ML estimates for materials that may not exist:

ML-r2SCAN+rVV10 with HSE06 band edges predicts that monolayer h-BN on ZrN(100) (remark: this method failed a lab check) has an electron barrier of 0.72 eV.
ML-r2SCAN+rVV10 with HSE06 band edges predicts that the HfTe2/BiOBr monolayer junction (remark: this method failed a lab check) has an electron barrier of 0.00 eV.
ML-r2SCAN+rVV10 with HSE06 band edges gives the Pd(100)/InSe monolayer junction (remark: this method failed a lab check) an electron barrier of 0.65 eV.
ML-r2SCAN+rVV10 with HSE06 band edges predicts that the NbS2/α-In2Se3 monolayer (tetrahedral In down) junction (remark: this method failed a lab check) has an electron barrier of 1.38 eV.
ML-r2SCAN+rVV10 with HSE06 band edges predicts that the IrTe2/WSi2N4 monolayer junction (remark: this method failed a lab check) has an electron barrier of 1.99 eV.
ML-r2SCAN+rVV10 with HSE06 band edges gives the CoSi2(110)/SnS monolayer junction (remark: this method failed a lab check) an electron barrier of 1.10 eV.
ML-r2SCAN+rVV10 with HSE06 band edges gives the HfTe2/HfS2 monolayer junction (remark: this method failed a lab check) an electron barrier of 0.26 eV.
ML-r2SCAN+rVV10 with HSE06 band edges gives monolayer SnS on RhTe2 (remark: this method failed a lab check) an electron barrier of 1.53 eV.
ML-r2SCAN+rVV10 with HSE06 band edges gives monolayer SnSe on CoSi2(111) (remark: this method failed a lab check) an electron barrier of 1.02 eV.
ML-r2SCAN+rVV10 with HSE06 band edges predicts that the Pt3Sn(111)/BiOBr monolayer junction (remark: this method failed a lab check) has an electron barrier of 0.09 eV.
ML-r2SCAN+rVV10 with HSE06 band edges gives monolayer Bi2Se3 on TaS2 (remark: this method failed a lab check) an electron barrier of 0.47 eV.
ML-r2SCAN+rVV10 with HSE06 band edges predicts that the graphite/PdS2 monolayer junction (remark: this method failed a lab check) has an electron barrier of 0.65 eV.
ML-r2SCAN+rVV10 with HSE06 band edges predicts that the Td-WTe2/MoSe2 monolayer junction (remark: this method failed a lab check) has an electron barrier of 0.84 eV.
ML-r2SCAN+rVV10 with HSE06 band edges predicts that the AuIn2(111)/SnS monolayer junction (remark: this method failed a lab check) has an electron barrier of 0.83 eV.
ML-r2SCAN+rVV10 with HSE06 band edges predicts that monolayer WSi2N4 on Pb(110) (remark: this method failed a lab check) has an electron barrier of 0.63 eV.
ML-r2SCAN+rVV10 with HSE06 band edges predicts that the Pt(110)/antimonene monolayer junction (remark: this method failed a lab check) has an electron barrier of 0.96 eV.
ML-r2SCAN+rVV10 with HSE06 band edges predicts that monolayer BiOCl on graphite (remark: this method failed a lab check) has an electron barrier of -0.01 eV.
ML-r2SCAN+rVV10 with HSE06 band edges predicts that the Cu(110)/MoSi2N4 monolayer junction (remark: this method failed a lab check) has an electron barrier of 0.00 eV.
ML-r2SCAN+rVV10 with HSE06 band edges gives monolayer InSe on As(0001) (remark: this method failed a lab check) an electron barrier of 0.51 eV.
ML-r2SCAN+rVV10 with HSE06 band edges predicts that the Ag(110)/WSSe monolayer (S side down) junction (remark: this method failed a lab check) has an electron barrier of 0.29 eV.
ML-r2SCAN+rVV10 with HSE06 band edges gives the VTe2/GaSe monolayer junction (remark: this method failed a lab check) an electron barrier of 1.42 eV.
ML-r2SCAN+rVV10 with HSE06 band edges gives the Mo(111)/WSe2 monolayer junction (remark: this method failed a lab check) an electron barrier of 0.68 eV.
ML-r2SCAN+rVV10 with HSE06 band edges predicts that the ZrN(100)/PdS2 monolayer junction (remark: this method failed a lab check) has an electron barrier of 0.86 eV.
ML-r2SCAN+rVV10 with HSE06 band edges gives the Nb(110)/GaSe monolayer junction (remark: this method failed a lab check) an electron barrier of 1.47 eV.